The (100) surface plane of Cl3 I3 Sb2 Zn6 (No. 5) was studied in ML-r2SCAN+rVV10, where its VBM depth below vacuum equals 5.85 eV.

The (11-2) surface plane of B7 N6 Na3 O15 Sn6 (No. 4) was studied in ML-r²SCAN, where its VBM depth below vacuum equals 5.41 eV.